Values estimated by a neural network for known or invented materials (not simulated directly)

* Sc4FeSn6Ge2W3 [Cmmm, No. 65]: ML-r2SCAN resistivity times mean free path along worst axis 48.4 ×10⁻¹⁶ Ω m²
* Al4Rh3Ti [P4/mmm, No. 123]: ML-r2SCAN elastic constant (C44) 122.4 GPa
* Al5Mo [P6322, No. 182]: ML-r2SCAN vibrational free energy (600 K) -77 meV/atom
* CaNiRhSb2 [I-4m2]: ML-r2SCAN wavelength (dip in reflectance) 520 nm